Within ML-r2SCAN+rVV10, Ga4Se [I4/m, no. 87] is found to have an αs (opaque sample) of 25.8 %.
Within ML-r2SCAN+rVV10 with HSE06 band edges, the tetragonal ScPO4(110)/rhombohedral NaErS2(0001) heterointerface (remark: 4f levels left out) is found to have a CBM of ScPO4 relative to NaErS2 of -1.75 eV.
Within ML-r²SCAN, Te6GaSb2 [P-62m, no. 189] is found to have a product of resistivity and mean free path of 35.9 ×10⁻¹⁶ Ω m².
NiTaV2O8 [Cmmm] was studied in ML-r2SCAN+U shifted to the HSE06 gap, where its ideal solar conversion efficiency of a 0.5 micron thick PV cell without phonon-assisted absorption equals 12.0 %.